Machine-learning estimates, not calculations

ML-HSE06 predicts that C on Ga's site next to interstitial C in β-Ga2O3 (remark: shallow levels aren't counted) has a transition level for +1/-1 relative to the VBM of 4.02 eV. ML-predicted r2SCAN predicts that Sr migration by the vacancy mechanism in Al2O3 (C2/m) (θ-phase, on Al's site, paired with a vacancy of Al, charge -4) has a migration energy of 3 eV. ML-DFT-HSE06 predicts that a pair made of the vanadium interstitial and substitutional Li on the Hf site in monoclinic HfO₂ (remark: shallow levels aren't counted) has a (+2/+3) defect level above the top of the valence band of 0.05 eV. ML-HSE06 predicts that substitutional Cd on the Si sublattice paired with an extra, interstitial C atom in Si-I (remark: shallow levels aren't counted) has a 0/-1 level, VBM-referenced of 0.74 eV. surrogate r2SCAN predicts that Ru on Si moving with a neighbouring V_Si with charge +3 in SiC (P63mc) (4H) has a migration energy of 5.11 eV.